Machine-learned estimates follow: all values approximate what the named method would give, and none is a calculation or measurement. Some random noise has been added.

Estimated interstitial trapping energy for an extra B atom between lattice sites held at a dopant-vacancy complex of composition AlV in α-Ge (remark: all defects neutral) (ML-predicted HSE): 5.4 eV.
If you need the binding energy (energy released on pairing) for neutral pair from neutral constituents for Au on Ge's site next to interstitial Ag in zinc-blende SiGe (F-43m, an ordered alloy), ML-predicted HSE gives about 1.2 eV.
At the ML-predicted HSE level, the pair binding energy for neutral pair from neutral constituents (positive if bound) for the S<sub>i</sub>-S<sub>i</sub> complex in α-germanium is 0.75 eV.
Within ML-predicted HSE, the full dissociation energy (cost of separating the cluster into a vacancy and individual dopants, all neutral) for the vacancy-centred C2SnV cluster in α-germanium comes to 0.90 eV.
Based on ML-predicted HSE, the complex binding energy for neutral pair from neutral constituents (energy cost of separating the pair) for the (Ru_i + Nb_Si) complex in zinc-blende Si0.5Ge0.5 (F-43m, atomically ordered alloy) is estimated at 1.36 eV.
If you need the interstitial-to-cluster binding energy for an interstitial Mo atom bound to the vacancy-centred Te4V cluster in Si (silicon) (remark: all defects neutral), ML-predicted HSE gives about 0.8 eV.
The table lists the ML-predicted HSE trapping energy (energy released when the neutral cluster binds one more neutral interstitial) for interstitial Ti attached to a vacancy with three Ge on neighbouring lattice sites in elemental silicon-I as 2.6 eV.
The ML-predicted HSE number for the binding energy (positive if they attract) (between neutral defects) of vanadium on the silicon site next to an interstitial zinc atom in zinc-blende SiGe (an ordered alloy) is 2.7 eV.
ML-predicted HSE binding energy for neutral defects (positive if bound) for Cl on Si's site next to interstitial Zr in diamond cubic Si (Fd-3m): about 2.52 eV.
System: a Br-on-Si substitution adjacent to a Cu-on-Ge substitution in zinc-blende SiGe (an ordered alloy); functional: ML-predicted HSE; binding energy Eb (neutral defects, > 0 is attractive): 2.31 eV.
Based on ML-predicted HSE, the E_bind (energy cost of separating the pair) for neutral pair from neutral constituents for Ru in an interstitial position adjacent to Ru in an interstitial position in germanium is estimated at about 1.41 eV.
Turning to the defect in diamond cubic elemental silicon made by adding Sc at an interstitial site to a monovacancy with four As substituted in its first shell (remark: all defects neutral), the ML-predicted HSE stepwise interstitial binding energy amounts to about 2.7 eV.
The ML-predicted HSE functional places the total vacancy-dopant binding energy for a single Bi3V defect in diamond-cubic germanium (Fd-3m, cubic) (remark: all defects neutral) at about 5.00 eV.
ML-predicted HSE predicts the binding energy (positive = bound) for neutral defects for the tantalum–chlorine complex (Ta_Ge–Cl_i) in diamond-cubic germanium to be 1.36 eV.
